{"compound": "GaN–a-Nb0.8Ti0.2O2.4 interface", "method": "ML-r2SCAN with hybrid band edges", "remark": "a learned potential made the glass; this method failed a lab check", "conduction band offset (Nb0.8Ti0.2O2.4 minus GaN) [eV]": 0.76}
{"compound": "amorphous Nd0.6Hf0.4O1.46N0.16 on monolayer WS2", "method": "ML-r2SCAN with hybrid band edges", "remark": "a learned potential made the glass; this method failed a lab check; 4f levels left out", "conduction band offset (Nd0.6Hf0.4O1.46N0.16 minus WS2) [eV]": 2.93}
{"compound": "Si–a-La0.5Sm0.5O1.09N0.27 interface", "method": "ML-r2SCAN with hybrid band edges", "remark": "a learned potential made the glass; this method failed a lab check; 4f levels left out", "conduction band offset (La0.5Sm0.5O1.09N0.27 minus Si) [eV]": 1.05}
{"compound": "amorphous La1O1.29N0.14 on monolayer WSe2", "method": "ML-r2SCAN with hybrid band edges", "remark": "a learned potential made the glass; this method failed a lab check", "conduction band offset (La1O1.29N0.14 minus WSe2) [eV]": 2.63}
{"compound": "MoS2 monolayer–a-Si0.9Lu0.1O1.95 interface", "method": "ML-r2SCAN with hybrid band edges", "remark": "a learned potential made the glass; this method failed a lab check", "conduction band offset (Si0.9Lu0.1O1.95 minus MoS2) [eV]": 2.95}
{"compound": "amorphous Ti0.8Al0.2O1.63N0.18 on 4H-SiC", "method": "ML-r2SCAN with hybrid band edges", "remark": "a learned potential made the glass; this method failed a lab check", "conduction band offset (Ti0.8Al0.2O1.63N0.18 minus 4H-SiC) [eV]": -0.51}
{"compound": "amorphous Zr0.8Ti0.2O2 on 4H-SiC", "method": "ML-r2SCAN with hybrid band edges", "remark": "a learned potential made the glass; this method failed a lab check", "conduction band offset (Zr0.8Ti0.2O2 minus 4H-SiC) [eV]": 0.05}
{"compound": "amorphous Tm0.8Y0.2O1.5 on 4H-SiC", "method": "ML-r2SCAN with hybrid band edges", "remark": "a learned potential made the glass; this method failed a lab check; 4f levels left out", "conduction band offset (Tm0.8Y0.2O1.5 minus 4H-SiC) [eV]": -0.06}